Formula & Functional & Remark & Interfacial work of separation [J m⁻²] \\
\hline
c-BN (110) grown on YVO₄ (110) & ML-r2SCAN+rVV10 & this method failed a lab check & 1.25 \\
Pd₇Se₄ (010) grown on Ba₃P₂O₈ (0001), coincidence cell 2 & ML-r2SCAN+rVV10 & this method failed a lab check & 0.62 \\
hexagonal ZnS (101̄0) [4H polytype] grown on Co₂MnGe (110) & ML-r2SCAN+rVV10 & this method failed a lab check & 1.49 \\
Zr₂InN (0001) grown on B (011̄2) & ML-r2SCAN+rVV10 & this method failed a lab check & 4.55 \\
Sr₃Ti₂O₇ (001) grown on PrBr₃ (112̄0) & ML-r2SCAN+rVV10 & this method failed a lab check & 0.22 \\
MgCN₂ (112̄0) grown on Ti₃B₄ (001) & ML-r2SCAN+rVV10 & this method failed a lab check & 1.59 \\
Bi₂MgO₆ (100) grown on monoclinic BiVO₄ (010) & ML-r2SCAN+rVV10 & this method failed a lab check & 1.40 \\
InTe (100) grown on ThSiO₄ (100) & ML-r2SCAN+rVV10 & this method failed a lab check & 0.57 \\
Ta (110) grown on SnO (001) & ML-r2SCAN+rVV10 & this method failed a lab check & 1.64 \\
Fm-3m BaF2(111) on P42/mnm MnO2(110) & ML-r2SCAN+rVV10 & this method failed a lab check & 0.85 \\
I41md NbP(101) on P21/c HfO2(111) & ML-r2SCAN+rVV10 & this method failed a lab check & 1.51 \\
Cu (110) grown on CdZnTe₂ (100) [zincblende (110)] & ML-r2SCAN+rVV10 & this method failed a lab check & 1.40 \\